Estimates, from a fitted model

# ML-estimated average atomic volume [Å³]; ML-estimated Debye temperature Θ_D [kelvin]; ML-estimated heat of formation [eV/atom]
Rb2Ga3Se2S4 | 27 200 -1.15
Ba2Sb3AgO10 | 14.4 390 -2.03
Na2Ca2O3 | 14.1 550 -2.50
TiSbPd | 18.4 250 -0.64
ErPdSi | 18.0 290 -1.04
Nd6O4N3I | 18.6 290 -2.75
SrY2B4O10 | 10.9 580 -3.27
tetragonal Ba3Ru2O7 (No. 139) | 14.6 360 -2.26